| compound | space group | method | ε_∞ |
|---|---|---|---|
| Gd2MgZrTi2O9 | P-1, triclinic | ML-r2SCAN+U and HSE06 | 4.47 |